Machine-learning estimates, not calculations

rhombohedral LaAlO3, 0 state of Ta on interstitial sites
functional: surrogate r2SCAN
energy barrier for diffusion (excluding formation): 1.57 eV

ZrO2 in P42/nmc, Fe migration by the interstitial mechanism, tetragonal, charge +1
functional: ML-estimated r2SCAN
hopping barrier for long-range diffusion: 1.89 eV

quartz-type GeO2, Te interstitial, q = 0
functional: ML-HSE06
migration barrier: 0.84 eV

rock-salt TaC, vacancy-mediated Sn_Ta (V_Ta partner)
functional: ML-estimated r2SCAN
energy barrier for diffusion (excluding formation): 4.84 eV

zinc-blende ZnSe, Sn_Zn–V_Zn pair carrying total charge 0
functional: ML-predicted HSE06
migration barrier: 1.67 eV

Si2N2O, diffusing Fe interstitials [+1], orthorhombic
functional: ML-HSE06
migration barrier: 0.39 eV

SnO, interstitial Pd atoms [0], tetragonal
functional: ML-HSE06
rate-limiting migration barrier: 0.7 eV

Al2O3 in R-3c, interstitial Fe diffusion, corundum, charge 0
functional: estimated r2SCAN
hopping barrier for long-range diffusion: 2.15 eV

rock-salt MgO, diffusing Ti interstitials carrying total charge +3
functional: estimated r2SCAN
activation energy for migration: 1.67 eV

LiTaO3, Pt in interstitial configuration in the 0 charge state, rhombohedral
functional: surrogate r2SCAN
migration barrier: 1.29 eV

ZnS in F-43m, Sn on interstitial sites in charge state 0, zinc-blende
functional: ML-estimated HSE06
hopping barrier for long-range diffusion: 0.8 eV

4H-SiC, vacancy-assisted Ru on Si sites (with V_Si) [+2]
functional: ML-predicted HSE06
migration barrier: 5.78 eV

WSe2 in P63/mmc, Pt interstitial with charge 0, bulk 2H
functional: ML-predicted r2SCAN
long-range migration barrier: 1.28 eV

CaF2, diffusing Au interstitials carrying total charge +2, fluorite-type
functional: ML-estimated r2SCAN
activation energy for migration: 1.88 eV

ZnTe in F-43m, interstitial Sb diffusion, zinc-blende, charge +1
functional: ML-r2SCAN
migration barrier: 0.7 eV

SiO2 in P3221, migration of interstitial Ge, α-quartz, charge -2
functional: surrogate HSE06
migration barrier: 0.94 eV